Estimated by a model fitted to DFT

{"formula": "β-Si3N4", "sg": "P63/m", "case": "As_Si-Ta_Si pair", "xc": "estimated HSE06", "fixed-charge binding energy for As_Si(-3) + Ta_Si(-1) → As_Si–Ta_Si(-4) [eV]": 0.43}
{"formula": "silicon", "case": "Ba on Si's site next to Zn on Si's site", "xc": "estimated HSE06", "equilibrium binding energy at the conduction band's bottom [eV]": 1.07}
{"formula": "wurtzite GaN", "case": "Cu_i-H_i pair", "xc": "ML-estimated HSE06", "neutral-state association energy [eV]": 2.01}
{"formula": "CuAu-I ordered InGaAs2", "sg": "P-4m2", "case": "V_As vacancy paired with a V_In vacancy, an ordered alloy", "xc": "estimated HSE06", "complex binding energy, v_As(+1) + v_In(-2) + e⁻ → v_As–v_In(-2) [eV]": 1.45}
{"formula": "monoclinic HfO2", "case": "single Na atom replacing Hf and a single H interstitial side by side", "xc": "ML-estimated HSE06", "binding energy (Fermi level at the host's own trapped hole's level) [eV]": -0.07}
{"formula": "4H-SiC", "case": "Se_C-Ti_Si pair", "xc": "ML-HSE06", "binding energy of the +1 complex [eV]": 1.36}
{"formula": "zinc-blende GaAs", "case": "one Al atom in place of a host Ga atom next to an extra Li atom between lattice sites", "xc": "ML-HSE06", "energy released by the reaction Al_Ga(0) + Li_i(+1) → Al_Ga–Li_i(+1) [eV]": -0.06}
{"formula": "α-quartz SiO2", "sg": "P3221", "case": "Na at a Si site beside Hf replacing a Si atom", "xc": "ML-predicted HSE06", "charge-conserving binding energy for Hf_Si(0) + Na_Si(-3) → Hf_Si–Na_Si(-3) [eV]": 0.24}